Estimated by a model fitted to DFT

cubic Cr(111)/cubic Pb(110) interface by ML-predicted r2SCAN+rVV10 => interface separation energy 2.4 J m⁻²